crystal  space group  system  theory  ionisation energy [eV]
CrTaNbO6  P42nm  (110) surface, from the bulk band edges  ML-r2SCAN+U  5.19
monoclinic TlU4Rb2KO12  Pm, no. 6  (110) face, from the bulk band edges  ML-r²SCAN  4.19
cubic calcium telluride CaTe  Pm-3m, no. 221  (321) face, from the bulk band edges  ML-r2SCAN+rVV10  4.08
TlLaP2S7  P21/c  (110) surface, from the bulk band edges  ML-r2SCAN+rVV10  6.29